Learned estimates of DFT results for possibly hypothetical materials (not calculations).

Crystal & Space group & Method & Remark & Result \\
\hline
K2Hg2IrO6 & C2/m & ML-r2SCAN & - & conduction-band effective mass 5.4 m_e \\
melt-quenched amorphous 37.6WO$_3$–33.1SiO$_2$–10.5La$_2$O$_3$–18.8TiO$_2$ (mol%) & - & ML-r2SCAN & a learned potential made the glass & static k value 11.2 \\